# Predictions of a model fitted to DFT for possibly hypothetical materials (not calculations)

crystal & method & remark & result \\
\hline
hexagonal InN (10-10)/rhombohedral MgAl2Se4 (0001) junction & ML-r²SCAN+rVV10 with HSE06 band edges & - & CBO (InN relative to MgAl2Se4) -1.31 eV \\
cubic GaSb (100)/hexagonal MgMoN2 (10-10) junction, fit 4 & ML-r²SCAN+rVV10 with HSE06 band edges & - & CBO (GaSb relative to MgMoN2) -0.91 eV \\
trigonal CaCd2P2 (0001)/cubic SrS (100) junction & ML-r²SCAN+rVV10 with HSE06 band edges & - & CBO (CaCd2P2 relative to SrS) -0.07 eV \\
orthorhombic CaPtO3 (001)/rhombohedral Al2O3 (01-12) junction & ML-r²SCAN+rVV10 with HSE06 band edges & - & CBO (CaPtO3 relative to Al2O3) -4.10 eV \\
cubic CdSe (111)A/rhombohedral KErS2 (0001) junction & ML-r²SCAN+rVV10 with HSE06 band edges & 4f levels left out & CBO (CdSe relative to KErS2) -1.68 eV \\
orthorhombic LaFeO3 (100)/rhombohedral CaUO4 (11-20) junction & ML-r²SCAN+rVV10 with HSE06 band edges & - & CBO (LaFeO3 relative to CaUO4) 0.99 eV \\
rhombohedral Bi4Te3 (10-14)/tetragonal Rb2CaH4 (001) junction & ML-r²SCAN+rVV10 with HSE06 band edges & - & CBO (Bi4Te3 relative to Rb2CaH4) -2.18 eV \\
cubic ThO2 (111)/cubic SrTe (100) junction & ML-r²SCAN+rVV10 with HSE06 band edges & - & CBO (ThO2 relative to SrTe) 1.11 eV \\
P-3m1 CaI2(0001) on F-43m LiZnP(110) & ML-r²SCAN+rVV10 with HSE06 band edges & - & CBO (CaI2 relative to LiZnP) -0.31 eV \\
tetragonal HgI2 (001)/trigonal Er2O2Se (01-11) junction & ML-r²SCAN+rVV10 with HSE06 band edges & 4f levels left out & CBO (HgI2 relative to Er2O2Se) -2.52 eV \\
Fd-3m MgAl2O4(100) on P-3m1 La2O3(0001) & ML-r²SCAN+rVV10 with HSE06 band edges & - & CBO (MgAl2O4 relative to La2O3) 0.66 eV \\
hexagonal AlN (11-20)/orthorhombic CaSnO3 (010) junction & ML-r²SCAN+rVV10 with HSE06 band edges & - & CBO (AlN relative to CaSnO3) 2.47 eV \\